MgNi2MoO6 (R3) by ML-r2SCAN+U and HSE06 => largest shear d 24.3 pC/N
Li₂MgSiSe₃O (Cm, No. 8) by ML-r2SCAN => largest shear d 13.5 pC/N
CsLa₃CBr₆ (P-1, No. 2) by ML-r2SCAN+rVV10 => hydrostatic bulk modulus 22 GPa
K₂CuAs (Cmcm, No. 63), calculated at 300 K by ML-r2SCAN+rVV10 => median free path (heat carriers) 10.2 nm